Every entry in this file is a machine-learned estimate of what the listed functional would return, not a calculated or measured result. Some random noise has been added.

Applied to a Cr–Ge defect pair (Cr_Ga–Ge_Ga) in monoclinic Ga₂O₃, ML-predicted hybrid DFT (HSE06) gives the pairing energy (neutral pair from neutral constituents, > 0 is attractive) as about 0.0 eV.
For the binding energy (positive if they attract) (between neutral defects) for the Li-Sr pair (Li_Si–Sr_Si) in alpha-quartz SiO2, the ML-predicted hybrid DFT (HSE06) value is 4.6 eV.
ML-predicted hybrid DFT (HSE06) predicts the association energy (positive means attraction) for neutral defects for Br on O's site next to Pt on Ge's site in rutile GeO2 (P42/mnm) to be 2.77 eV.
Next is C at an interstitial site complexed with Cu on the Zn site in zinc-blende ZnS, where ML-predicted hybrid DFT (HSE06) puts the Eb for neutral pair from neutral constituents (positive if bound) at 1.8 eV.
The ML-predicted hybrid DFT (HSE06) result for the binding energy (neutral pair from neutral constituents, > 0 is attractive) of fluorine replacing phosphorus adjacent to chlorine in an interstitial position (F<sub>P</sub>–Cl<sub>i</sub>) in InP is 3.79 eV.
For carbon in an interstitial position paired with tungsten in an interstitial position in anatase O₂Ti, the ML-predicted hybrid DFT (HSE06) pair binding energy (positive if bound) for neutral defects is 2.1 eV.
Checked the ML-predicted hybrid DFT (HSE06) pair binding energy for neutral defects (positive = bound) for Cd on Ca's site next to interstitial Mn in CaF2 (Fm-3m) and got 1.4 eV.
The ML-predicted hybrid DFT (HSE06) prediction for the binding energy of the complex (neutral defects, energy released on pairing) of vanadium on the N site neighboring Zn on the Si site in sinoite (Si2N2O) is 3.4 eV.
In the case of the sulfur-platinum pair (S_{Se}–Pt_{i}) in 2H-WSe2, the binding energy E_b for neutral defects (positive if bound) from ML-predicted hybrid DFT (HSE06) is 0.62 eV.
Using ML-predicted hybrid DFT (HSE06), we find that the binding energy (positive if they attract) (between neutral defects) for a Co–Y defect pair (Co_Be–Y_Be) in bromellite (beryllium oxide) is 1.1 eV.
Result for a vacancy of Sb next to N on Sb's site in zinc-blende GaSb (F-43m), ML-predicted hybrid DFT (HSE06) level, complex binding energy (neutral pair from neutral constituents, positive if bound): 0.5 eV.
